These calculated values have been blurred a little, so none is exact

* monoclinic HfO2, La-on-Hf substitution next to a H interstitial: approximate HSE06 hybrid DFT Eb (positive if bound) for neutral pair from neutral constituents 5.03 eV